Estimates, from a fitted model

ML-estimated specific electrical resistance [μΩ·cm]
InScPt = 60
Fe0.25Cu0.75 = 10
Au0.9Sn0.1 = 15
Fe3Co3Si4SnC = 110
EuGaPd = 35
W2Ir2C = 67
Zr2Ag0.94Mn0.06 = 43
LuB2Ag2C = 51
NbP2 = 66
BaFe2Pt9 = 61
VErBi3 = 140
Mo0.4Ta0.6 (Im-3m, cubic) = 11
Pd3Te4 = 43
Pr3Sn2C = 120
Sb3Mo4 = 100
N3NiTi4 = 68
Sr6Ga4.6In0.4N = 130
PrZn13 = 23
LiBa3P = 200
SrNi3 = 50
K0.1Li0.9 = 16
Nb0.76Ta0.24 (Im-3m, cubic) = 18
Sr2Mg3Ni9P7 (P-6, hexagonal) = 40
Zr5Sc2Pd2N4 = 90
YAgPd4 = 18
LuB6 = 31
HoPbPt4 = 110
Er2Co12P7 = 170
BaPd = 38
IrZn3 (P4_2/mnm, tetragonal) = 48
Na24Si135.99Zn0.01 = 71
LiB6 = 20